Surrogate-model predictions

I4/mcm CoSn2(100) on C2/c LaNbO4(110) by ML-r2SCAN+rVV10 (remark: this method failed a lab check: work of separation) -> ideal work of separation 0.67 J/m2
LaRu2(110) (Fd-3m)/PrMg2(110) (Fd-3m) by ML-r2SCAN+rVV10 -> ideal work of separation 3.3 J/m2